Formula & Space group & System & Theory & Remark & ΔE$_{f}$(q = -1) with the Fermi energy at the VBM [eV] \\
\hline
Ga$_{3}$AlSb$_{4}$ & #215 & point defect $\mathrm{Ag_{Ga}}$, growth conditions giving the lowest defect formation energy & ML-r2SCAN+rVV10 with HSE06 band edges & further charges may be stable & 1.82 \\
TbNd$_{3}$Se$_{6}$ & #166 & point defect $\mathrm{Si_{Se}}$, growth conditions giving the lowest defect formation energy & ML-r2SCAN with HSE06 band edges & further charges may be stable & 4.47 \\